Estimates only: a machine-learned model predicted what each named method would give, and no value below is a calculation or measurement. Some random noise has been added.

If ML-r2SCAN is used for the HfSi/SiGe(110) heterointerface hosting the Au_i defect (remark: an idealized interface), the resulting segregation energy (negative when the best interface site is more stable than a site inside the semiconductor) is -2.6 eV.
Question: For the Li interstitial at the interface between ScRu and Ge(001) (remark: an idealized interface), what is the interface segregation energy in ML-r2SCAN? Answer: -0.53 eV.
For Te substituting for Si at the CuAl2/Si(001) interface (remark: an idealized interface), the segregation energy expected from ML-r2SCAN is -2.1 eV.
The ML-r2SCAN functional places the bulk-to-interface transfer energy (dopant energy at the best interface site minus that in the semiconductor) for one S atom in place of a host Ge atom at the plane of contact between ErAs (rock salt) and Ge(110) (remark: an idealized interface) at about -4.5 eV.
The segregation energy per dopant atom for the B_Si substitutional defect where amorphous Dy0.9Si0.1O1.55 meets SiGe(001) (remark: an idealized interface; a learned potential made the glass), according to ML-r2SCAN, is -0.66 eV.
ML-r2SCAN segregation energy per atom (most stable interface position minus a position inside the semiconductor) for a single C interstitial placed at the Zr-on-Si(111) interface (remark: an idealized interface): -3.2 eV.
